Estimates from a network trained on simulations for known or invented materials (not calculations).

ML-DFT (r2SCAN) run on intermetallic PtGa [#123], (101) surface finished: E_vac − EF = 4.81 eV
ML-r²SCAN+rVV10 run on Zn2Sc2O5 [C2/c] finished: average LTC at 300 K excluding isotope scattering, from r2SCAN Boltzmann transport calculations = 9.1 W m-1 K-1
ML-HSE06+SOC run on GaAs0.125Sb0.875/Al0.9375Ga0.0625As heterojunction, coherently strained to (001)-oriented Si0.75Ge0.25 (remark: this method failed a lab check) finished: conduction band offset Ec(Al0.9375Ga0.0625As) − Ec(GaAs0.125Sb0.875) = -0.12 eV
ML-DFT (r2SCAN) run on Mg2Ge3O8 [#12] (remark: without LO-TO splitting) finished: highest phonon wavenumber at q = 0 (without LO–TO splitting) = 747 cm^-1
ML-DFT (r2SCAN) run on intermetallic Ti4ZrCu [#160] finished: predicted energy band gap = 0.00 eV
ML-DFT (r2SCAN) run on Cu3Y2As4O12 [#139] finished: K0 = 81 GPa
ML-DFT (r2SCAN) run on strontium niobium germanide SrNb2Ge3 [#193] finished: predicted energy band gap = 0.00 eV
ML-r²SCAN+U run on potassium strontium thorium oxide KSrThO6 [#14] finished: average electron effective mass = 2.64 m0
ML-DFT (r2SCAN) run on vanadium manganese beryllium silicide V5MnBeSi [#25] finished: K0 = 161 GPa
ML-DFT (r2SCAN) run on Cu2Pt6CaNaB2 [#191] finished: plasma frequency = 4.32 eV
ML-DFT (r2SCAN) run on SiB [#187] finished: E_f = 0.17 eV per atom
ML-r²SCAN+rVV10 with HSE06 band edges run on monolayer WSSe (S side down)/PtTe (remark: this method failed a lab check) finished: barrier height ΦBn = 0.82 eV
ML-HSE06 on a learned potential's paths run on BiLi2IO6 [#148], iodine vacancy migration, ion charge: 2, path: the easiest finished: migration energy barrier = 2.53 eV
ML-r²SCAN+rVV10 run on PtS2 (0001)/CrCl3 (0001) stack (remark: this method failed a lab check) finished: ideal work of separation = 0.23 J/m^2
ML-HSE06+SOC run on GaAs0.9375Sb0.0625/In0.1875Al0.8125P heterojunction, coherently strained to (001)-oriented Al0.125Ga0.875P (remark: this method failed a lab check) finished: valence band offset Ev(GaAs0.9375Sb0.0625) − Ev(In0.1875Al0.8125P) = 1.24 eV
ML-DFT (r2SCAN) run on TaSi2/β-Ga2O3 (100) finished: γ_int = 1.13 J/m^2
ML-HSE06+SOC run on Al0.875Ga0.125Sb/InAs0.9375P0.0625 heterojunction, coherently strained to (001)-oriented InAs (remark: this method failed a lab check) finished: valence band offset Ev(Al0.875Ga0.125Sb) − Ev(InAs0.9375P0.0625) = 0.30 eV
ML-r²SCAN+rVV10 run on 2L-AgTe2Cl (remark: this method failed a lab check) finished: W_sep = 0.370 J/m^2
ML-DFT (r2SCAN) run on strontium thallium nitride Sr21Tl6N20 [#1] finished: predicted energy band gap = 0.52 eV
ML-r²SCAN with HSE06's shift run on amorphous Ta2O5–Bi2O3 (66 mol% Ta2O5, 34 mol% Bi2O3) (remark: a learned potential made the glass; this method failed a lab check) finished: predicted optical band gap (Tauc) = 4.20 eV
ML-r²SCAN on a learned potential's paths run on RhNi3 [Pm-3m], Ni migration by the vacancy mechanism, path: the easiest finished: migration energy barrier = 1.08 eV
ML-r²SCAN+rVV10 run on MgBa3Te2S3 [#4], (100) surface finished: E_vac − E_VBM = 4.02 eV
ML-r²SCAN+rVV10 run on sodium calcium fluoride NaCaF3 [#161], (11-20) surface finished: E_vac − E_VBM = 7.96 eV
ML-r²SCAN+rVV10 run on amorphous Ge5Te47Se48 (remark: a learned potential made the glass) finished: elastic modulus = 16.4 GPa